- Ho2Fe2SiW2Br2O12 (P-1): ML-r²SCAN G-modulus 36.5 GPa
- F-43m GaSb(100) on R3m BaTiO3(11-20): ML-r²SCAN+rVV10 (remark: this method failed a lab check) interface separation energy 0.78 J/m^2
- amorphous Si70Sc20Mg10 oxide: ML-r²SCAN (remark: a learned potential made the glass) ΔE_f -3.05 eV/atom
- Na7TlTe2 (Cc): ML-r²SCAN+rVV10 hole eff. mass 1.21 m_e
- Ni2NbO5 (Pbcn), 300 K: ML-r²SCAN+U isotope-pure lattice thermal conductivity (LTC) 4.6 W/m·K
- amorphous Sb81Si19 oxide: ML-r²SCAN (remark: a learned potential made the glass) estimated E_g including tail states 2.61 eV
- (001) LiSb13O33 surface (C2/m), from the bulk band edges: ML-HSE06 ionization energy 8.84 eV
- Y8GeAs3Se4 (P3121): ML-r²SCAN plasma frequency 3.72 eV
- K3Sb(10-10) grown on YOF(0001): ML-r²SCAN+rVV10 with HSE06 band edges valence-band edge of K3Sb above that of YOF 4.94 eV
- Hf2MnVNiP2O13 (P-1): ML-r²SCAN+U m_e* 21.9 m_e
- HfTe2–single-layer GaS interface: ML-r²SCAN+rVV10 unrelaxed work of separation W_sep 0.22 J/m^2
- (110) VAu5BeSb3 surface (C2/m): ML-r²SCAN S adsorption energy (r2SCAN) -0.90 eV